Surrogate-model predictions

{"compound": "α-quartz GeO₂", "system": "C hopping between interstitial positions, doubly positive", "method": "ML-predicted r2SCAN meta-GGA", "migration barrier [eV]": 1.19}
{"compound": "orthorhombic Si₂N₂O", "system": "Ti hopping between interstitial positions, net charge +4", "method": "surrogate HSE06 hybrid DFT", "migration barrier [eV]": 1.24}
{"compound": "Ga2O3", "space_group": "C2/m", "system": "vanadium migration by the interstitial mechanism, β-phase, charge +2", "method": "ML-predicted r2SCAN meta-GGA", "migration barrier [eV]": 0.91}
{"compound": "zinc-blende GaP", "system": "Hf hopping between interstitial positions, net charge +4", "method": "estimated HSE06 hybrid DFT", "migration barrier [eV]": 2.33}